ML-r2SCAN+rVV10 gives Mg3TeO2 (Cc) an elastic shear modulus of 25 GPa.

ML-PBEsol predicts that RhPd2Ag2 (No. 166) has an elastic shear modulus of 56 GPa.

ML-r²SCAN predicts that Cu2IrZn (P4/mmm) has an elastic shear modulus of 69 GPa.

ML-PBEsol gives ThNbN2 (P63/mmc) an elastic shear modulus of 125 GPa.

ML-r²SCAN gives Ti4ZnHg2P (P312) an elastic shear modulus of 52 GPa.

ML-r²SCAN predicts that La2Ga2Al (C2/m) has an elastic shear modulus of 36 GPa.

ML-r²SCAN gives Rb3Y2Zn2I13 (No. 167) an elastic shear modulus of 4.7 GPa.

ML-r²SCAN gives YbFe3NiSb12 (No. 148) an elastic shear modulus of 64 GPa.